ML-r2SCAN gives Ir$_{4}$SiAs (Pnma, orthorhombic) a total magnetic moment per atom of 0.00 μB per atom.